Machine-learning estimates, not calculations

formula; system; functional; binding energy (attraction positive) for F_O(+1) + Cu_i(-1) → F_O–Cu_i(0) [eV]
monoclinic HfO2; complex of substitutional F on the O sublattice and interstitial Cu; ML-HSE06; 0.63